Estimates, from a fitted model

ML-estimated hardness [GPa]
ZrAl8SiAu4 (P4/mmm, no. 123), 5.7
Li2Ti2MnZnSi2, 5.5
NiAs3, 6.5
V0.99Rh0.01, 1.63
ScIr3, 3.48
Al5As3Te3, 3.65
Mg0.94Sn0.06, 1.12
HfNbTaRhZrC5, 16.2
Zn0.79Fe0.21Cu2GeSe4, 2.87
Ni0.9465Co0.0535 (Im-3m, no. 229), 1.39
Bi2S2.3Se0.7, 1.20
GeTi2, 10.7
MgRhMnB2, 9.2
Ni2Si4B6Rh15, 9.1
Eu6Cd4Sn8O29, 10.5
Ti0.88W0.12C (Fm-3m, no. 225), 32.3
Cl2WB4, 10.0
SnCr3, 6.9
Ti0.1Nb0.9B2, 27.2
Si0.9Au0.1, 7.2
Ta0.97Re0.03 (Im-3m, no. 229), 1.81
EuCeLiS3, 2.36
NiBRh, 10.1
Sn2.8032Ge0.1168Pb0.02Te1.01Se1.73S0.32, 0.86